Crystal  Space group  Case  Functional  Remark  Result
AgInS2  Pna21  (101) surface  ML-r2SCAN meta-GGA  -  E_surf 0.40 J m⁻²
Ni3Co2Te8  C2/m  -  ML-r2SCAN meta-GGA  -  predicted electronic band gap 0.00 eV
Ti6MnP2  P-62m  -  ML-r2SCAN meta-GGA  -  Drude plasma frequency 2.29 eV
Fr2KSb6Br7Cl14  I4mm  -  an ML model of an optimally tuned hybrid with spin-orbit coupling  -  predicted electronic band gap 3.41 eV
I4/mcm Co2B(211) on Pnnm FeSe2(001)  -  -  ML-r2SCAN+rVV10  this method failed a lab check  ideal work of separation 2.23 J m⁻²
Li2HgIn2S5  Cm  lithium-on-indium antisite defect  ML-r2SCAN with HSE06 band edges  further charges may be stable  transition level ε(0/-1) measured from the VBM 0.61 eV
BaCuH  P6_3/mmc  (10-11) surface  ML-r2SCAN meta-GGA  -  WF 2.17 eV
amorphous Fe-B-Co-Si (16 at.% B, 11 at.% Co and 11 at.% Si, balance Fe)  -  -  ML-r2SCAN meta-GGA  a learned potential made the glass  energy of formation ΔEf -0.04 eV/atom
amorphous Zr49Ti22Nb16Mo13 oxide  -  -  ML-r2SCAN with HSE06's shift  a learned potential made the glass; this method failed a lab check  predicted E_Tauc 4.07 eV
amorphous lanthanum hafnium zirconium titanium oxide (Hf/(La+Hf+Zr+Ti) = 0.15, Zr/(La+Hf+Zr+Ti) = 0.11, Ti/(La+Hf+Zr+Ti) = 0.06)  -  -  ML-r2SCAN+rVV10  a learned potential made the glass  energy of formation ΔEf -3.73 eV/atom
Ca5Ag2Bi  I4/mcm  neutral Bi vacancy, Bi-rich  ML-r2SCAN meta-GGA  -  E_form 3.29 eV
MgBeAl2HgSe6  I-4  -  ML-evGW0  -  predicted electronic band gap 3.47 eV
AgZnGaSe3  Cm  V on Zn's site, in the growth that favours it most  ML-r2SCAN+rVV10 with HSE06 band edges  further charges may be stable  formation energy with the Fermi level at midgap 1.02 eV
interface of In0.25Al0.375Ga0.375Sb with Hg0.1875Mg0.8125Se on InAs(001)  -  -  ML-HSE06+SOC  this method failed a lab check  valence band step from Hg0.1875Mg0.8125Se to In0.25Al0.375Ga0.375Sb 1.82 eV
BaPt2Sn2  P4/nmm  (110) surface  ML-DFT (PBEsol)  -  E_surf 0.87 J m⁻²
CuAlP2S6  R3  at 300 K  ML-r2SCAN+rVV10  -  κL (isotopically pure) 4.8 W/(m K)
Mo3Rh  Pm-3n  -  ML-r2SCAN, quasi-harmonic to first order  -  αV/3 at room temperature (r2SCAN) 6.5 ×10⁻⁶ K⁻¹
W(110) on Sb2O3(100) (valentinite structure)  -  -  ML-r2SCAN+rVV10  this method failed a lab check  ideal work of separation 1.04 J m⁻²
W(110) on Hf-ended SrHfO3(101) (orthorhombic perovskite structure)  -  -  ML-r2SCAN+rVV10 with HSE06 band edges  -  n-type barrier height 2.19 eV
FeCo(110)/4H silicon carbide (11-20) interface  -  -  ML-r2SCAN+rVV10  this method failed a lab check  ideal work of separation 3.46 J m⁻²
Zn3BeTe4  I-42m  arsenic-on-tellurium substitution, in the growth that favours it most  ML-r2SCAN+rVV10 with HSE06 band edges  further charges may be stable  formation energy with the Fermi level at midgap -0.14 eV
Ag6NiBr12  R-3  -  ML-r2SCAN+U  -  E_form -0.41 eV/atom
NaNbTe2  P2_1/m  -  ML-r2SCAN+rVV10  -  compression modulus 48.4 GPa
Ni2CuC2  R-3m  -  ML-r2SCAN, quasi-harmonic to first order  -  αV/3 at room temperature (r2SCAN) 9.8 ×10⁻⁶ K⁻¹